Output of a DFT surrogate for possibly hypothetical materials (not calculations)

formula	method	remark	n-type Schottky barrier [eV]
α-Ga2O3(0001)/YNi interface	ML-r2SCAN with HSE06 band edges	this method failed a lab check	-0.04
diamond(111)/Mo interface	ML-r2SCAN with HSE06 band edges	this method failed a lab check	4.26
Si(111)/HfH2 interface	ML-r2SCAN with HSE06 band edges	this method failed a lab check	0.31
diamond(110)/LaGa2 interface	ML-r2SCAN with HSE06 band edges	this method failed a lab check	4.08
β-Ga2O3(010)/Sc3RuC4 interface	ML-r2SCAN with HSE06 band edges	this method failed a lab check	0.11
AlN(0001)/YC2 interface	ML-r2SCAN with HSE06 band edges	this method failed a lab check	1.78
ScB12 on 6H-SiC(0001)	ML-r2SCAN with HSE06 band edges	this method failed a lab check	0.81
3C-SiC(001)/α-FeSi2 interface	ML-r2SCAN with HSE06 band edges	this method failed a lab check	0.41
V3Sn on F-terminated diamond(001)	ML-r2SCAN with HSE06 band edges	this method failed a lab check	0.93
MoB on ZnO(000-1)	ML-r2SCAN with HSE06 band edges	this method failed a lab check	-0.18
TiPt8 on diamond(111)	ML-r2SCAN with HSE06 band edges	this method failed a lab check	4.28
c-BN(110)/LaRh3 interface	ML-r2SCAN with HSE06 band edges	this method failed a lab check	2.31
HfC on SiGe(001)	ML-r2SCAN with HSE06 band edges	this method failed a lab check	0.56
In2AsP(001)/Pt7Cu interface	ML-r2SCAN with HSE06 band edges	this method failed a lab check	0.04
F-terminated diamond(001)/CaSi2 interface	ML-r2SCAN with HSE06 band edges	this method failed a lab check	0.72
6H-SiC(000-1)/Fe3Si interface	ML-r2SCAN with HSE06 band edges	this method failed a lab check	0.98
Si(110)/RuGa interface, with Te segregated at the interface	ML-r2SCAN with HSE06 band edges	this method failed a lab check	0.40
AlGaAs2(110)/ZrIr3 interface	ML-r2SCAN with HSE06 band edges	this method failed a lab check	0.76
VAu2 on BAs(001)	ML-r2SCAN with HSE06 band edges	this method failed a lab check	1.30
Gd3Si5 on BeTe(001)	ML-r2SCAN with HSE06 band edges	this method failed a lab check; 4f levels left out	1.64
NiAs2 on β-Ga2O3(001)	ML-r2SCAN with HSE06 band edges	this method failed a lab check	1.11
c-BN(110)/TiPt8 interface	ML-r2SCAN with HSE06 band edges	this method failed a lab check	3.21
NiAl on Si(001)	ML-r2SCAN with HSE06 band edges	this method failed a lab check	0.49
Ge(001)/CaAg interface	ML-r2SCAN with HSE06 band edges	this method failed a lab check	0.26